Values estimated by a neural network for possibly hypothetical materials (not calculations)

| Crystal | Symmetry | Functional | Remark | Result |
|---|---|---|---|---|
| RaPbV₂O₇ | Cc, no. 9 | ML-r2SCAN+rVV10 | - | net spin moment 0.000 μ_B/atom |
| LiGeTe₂ | I4̄2d, no. 122 | ML-DFT-r2SCAN | - | frequency of the highest longitudinal optical (LO) mode at the Γ point 323 cm⁻¹ |
| AlTlAs2 | P-4m2 | ML-r2SCAN+rVV10 shifted to the HSE06 gap | - | maximum theoretical PV efficiency for a 0.5-micrometer-thick absorber (direct absorption only) 24.4 % |
| Cu₂Al₂O₅ | P1̄, no. 2 | ML-DFT-r2SCAN | - | frequency of the highest longitudinal optical (LO) mode at the Γ point 829 cm⁻¹ |
| I4/m Ti5Se4(100) on Cc Cu2SnS3(010) | - | ML-r2SCAN+rVV10 | - | dipole potential step across the interface -1.45 eV |
| Ac2La3Ga14B3Ir7 | P4mm | ML-DFT-r2SCAN | probably metallic, and in good metals electrons carry most of the heat | κph,min 0.728 W m⁻¹ K⁻¹ |
| Al₁₅CuNi₂Pd₁₂ | P4/mmm, no. 123 | ML-DFT-r2SCAN | - | absorption cross section per particle volume (C_abs/V) for a small sphere immersed in water, 700 to 1350 nm 3.87 μm²/μm³ |
| Sr₈Pt₄Au | R3̄m, no. 166 | ML-DFT-r2SCAN | - | dip reflectivity R_dip 25.6 % |